Machine-learning estimates, not calculations

At the ML-predicted r2SCAN+rVV10 level, Pm-3m scandium fluoride (110) covered by Cmce cobalt digermanide (111) (remark: this method failed a lab check: work of separation) shows a work of separation of 0.31 J m-2.
At the ML-predicted r2SCAN+rVV10 level, Cmcm zirconium digermanide (010) covered by P6<sub>3</sub>/mcm Nb<sub>5</sub>N<sub>6</sub>(10-10) shows a work of separation of 3.79 J m-2.
At the ML-predicted r2SCAN+rVV10 level, thallium(0001) on hafnium oxide (100) (polar orthorhombic hafnia type) (remark: this method failed a lab check: a work of adhesion's change between two substrates) shows a work of separation of 0.54 J m-2.
At the ML-predicted r2SCAN+rVV10 level, F-43m TaRuSb(110) covered by C2/m arsenic telluride (201) shows a work of separation of 1.65 J m-2.
At the ML-predicted r2SCAN+rVV10 level, Fm-3m thorium mononitride (100) covered by P6/mmm titanium diboride (0001) shows a work of separation of 3.61 J m-2.
At the ML-predicted r2SCAN+rVV10 level, Pm-3m YMg(110) on Pa-3 SrN2O6(110) (remark: this method failed a lab check: work of separation) shows a work of separation of 3.32 J m-2.
According to ML-predicted r2SCAN+rVV10, Pnma gadolinium scandate (100) covered by Pnma lanthanum rhodate (001) has a work of separation of 3.2 J m-2.
At the ML-predicted r2SCAN+rVV10 level, P63/mcm Zr5Si3(10-10) on Pnnm PtGe2(010) shows a work of separation of 3.12 J m-2.
At the ML-predicted r2SCAN+rVV10 level, P4<sub>2</sub>/m palladium sulfide (101) covered by R-3c nickel carbide (10-14) (remark: this method failed a lab check: work of separation) shows a work of separation of 2.89 J m-2.
According to ML-predicted r2SCAN+rVV10, P-3m1 SrMg<sub>2</sub>N<sub>2</sub>(0001) covered by Cmcm CaAg(111) (remark: this method failed a lab check: work of separation) has a work of separation of 0.98 J m-2.
According to ML-predicted r2SCAN+rVV10, I4/mcm Ni2B(101) on Pm-3m PdCu3(100) has a work of separation of 3.61 J m-2.
At the ML-predicted r2SCAN+rVV10 level, Fm-3m mercuric fluoride (111) covered by Cmcm barium zinc oxysulfide (110) shows a work of separation of 1.44 J m-2.
At the ML-predicted r2SCAN+rVV10 level, P63/mmc PtSb(10-11) on P63/mmc C(0001) shows a work of separation of 0.44 J m-2.
At the ML-predicted r2SCAN+rVV10 level, P-3m1 erbium oxyselenide (01-11) covered by Fd-3m silicon(110) shows a work of separation of 1.26 J m-2.
At the ML-predicted r2SCAN+rVV10 level, R-3m Ba<sub>3</sub>Nb<sub>2</sub>O<sub>8</sub>(0001) covered by P6<sub>3</sub>/mmc Pt<sub>2</sub>Si<sub>3</sub>(0001) (remark: this method failed a lab check: work of separation) shows a work of separation of 0.47 J m-2.
According to ML-predicted r2SCAN+rVV10, I4/mcm Mo5Si3(101) on P-6m2 ZrTe(10-11) has a work of separation of 2.94 J m-2.